ML estimates for known or invented materials (not first-principles results):

Zr2CoB6 [Pmma] | ML-r²SCAN | formation energy from the elements: -0.75 eV/atom
Zn₃SnGe₂Bi₆O₁₈ [P2₁, #4] | ML-r2SCAN+rVV10 | formation energy from the elements: -1.58 eV/atom
AuOCl [R-3, #148], for T = 300 K | ML-r²SCAN | lattice thermal conductivity κl in the absence of isotopic disorder: 3.3 W/m·K
cubic ZrOS | ML-HSE06 | high-frequency dielectric constant: 6.49
SnZnP₂O₇ [C2, #5] | ML-HSE06, on the structure from r2SCAN | high-frequency dielectric constant (HSE06): 3.30
amorphous Ta59Sb41 oxide | ML-r²SCAN (remark: a learned potential made the glass) | εs: 17.3
Bi₂MgCa [P4/nmm, #129], single Bi ↔ Mg site swap, charge: 0 | ML-r2SCAN+rVV10 | formation energy of a pair of neighbouring anti-site defects: 2.79 eV
C₆H₉N₃O₅ [P-1, #2], (01-1) slab | ML-r2SCAN+rVV10 | IP: 6.16 eV